These calculated values have been blurred a little, so none is exact

[approximate HSE06] monoclinic zirconia (P2_1/c, #14), C atom occupying an O lattice site adjacent to a C atom occupying an O lattice site (C_O–C_O) (remark: a level of C_O–C_O may be missing): binding energy (energy released on pairing) for (C_O-C_O)^+1 from C_O^-2 + C_O^+3 = 5.29 eV
[approximate HSE06] rutile germanium dioxide, F atom occupying an O lattice site adjacent to an Al atom occupying a Ge lattice site (F_O–Al_Ge): binding energy (energy released on pairing) for (Al_Ge-F_O)^0 from Al_Ge^-1 + F_O^+1 = 1.05 eV